Surrogate-model predictions

1. monoclinic HfO2, Lu on Hf's site next to Mg on Hf's site: ML-HSE06 (remark: shallow levels aren't counted) 0/-1 ionization level above the VBM 0.94 eV
2. diamond cubic Si in Fd-3m, Ni interstitial beside a Fe atom at an interstitial site: ML-predicted HSE06 energy gain upon Fe_i(0) + Ni_i(0) → Fe_i–Ni_i(0) 0.18 eV
3. 4H-SiC, B on Si's site next to Cl on Si's site: ML-estimated HSE06 (remark: shallow levels aren't counted) transition level above valence band (+1/0) 1.73 eV
4. HfZrO4 in Pc, indium atom occupying a hafnium site paired with a V_Hf vacancy, an ordered alloy: ML-HSE06 binding energy of the -5 complex -0.43 eV
5. Al2O3, Hf in interstitial configuration with charge 0, corundum: ML-HSE06 migration barrier 2.22 eV
6. m-ZrO2, Co interstitial paired with interstitial H: ML-estimated HSE06 (remark: shallow levels aren't counted) transition level above valence band (+4/+3) 1.06 eV
7. α-quartz SiO2, 1NN complex of one C atom in place of a host Si atom with Br substituting for O: ML-estimated HSE06 (remark: shallow levels aren't counted) ε(+2/+1) measured down from the conduction band edge 7.75 eV
8. wurtzite GaN, nickel on the gallium site beside carbon substituting for nitrogen: ML-estimated HSE06 charge-conserving binding energy for C_N(-1) + Ni_Ga(0) → C_N–Ni_Ga(-1) 0.53 eV
9. BN in F-43m, Al substituting for B paired with substitutional Mn on the B sublattice: estimated HSE06 binding energy of the pair in charge state +2 0.09 eV
10. hexagonal La2O3, 1NN complex of substitutional As on the O site with substitutional Si on the La site: ML-predicted HSE06 (remark: shallow levels aren't counted) +4/+2 ionization level above the VBM 2.18 eV
11. zinc-blende GaAs in F-43m, Cu on Ga's site next to Hf on Ga's site: estimated HSE06 (remark: shallow levels aren't counted) ε(0/-1) − E_V 0.23 eV